ML estimates (not calculations):

Task: estimate the ML-DFT-HSE06 result for the (010) surface of Sr2Ge (Pnma) (from the bulk band edges).
Answer: E_vac − E_VBM 2.8 eV

Task: estimate the ML-DFT-HSE06 result for the (010) ThZrO4 surface (Cm) (from the bulk band edges).
Answer: E_vac − E_VBM 6.7 eV

Task: estimate the ML-DFT-HSE06 result for the (101) surface of AgInF4 (P4/mmm) (from the bulk band edges).
Answer: E_vac − E_VBM 8.1 eV

Task: estimate the ML-DFT-HSE06 result for the (101) Ga2ZnSe4 surface (I-4) (from the bulk band edges).
Answer: E_vac − E_VBM 6.6 eV

Task: estimate the ML-DFT-HSE06 result for the (21-30) BiSnRb surface (P63mc) (from the bulk band edges).
Answer: E_vac − E_VBM 3.1 eV

Task: estimate the ML-DFT-HSE06 result for the (001) ZnH4Ta2O4 surface (P41212) (from the bulk band edges).
Answer: E_vac − E_VBM 7.0 eV

Q: What does ML-DFT-r2SCAN give for the (10-11) Y2CSe surface (P63/mmc) (from the bulk band edges)?
A: The E_vac − E_VBM is 3.6 eV.

Q: What does ML-DFT-HSE06 give for the (10-10) Pd6CaBa2N2O12 surface (P-3) (from the bulk band edges)?
A: The E_vac − E_VBM is 5.7 eV.